Learned estimates of DFT results for materials that may not exist (not first-principles results):

amorphous Ga15Ge7S78 was studied in ML-r²SCAN+D3 (remark: a learned potential made the glass), where its formation energy equals -0.22 eV/atom.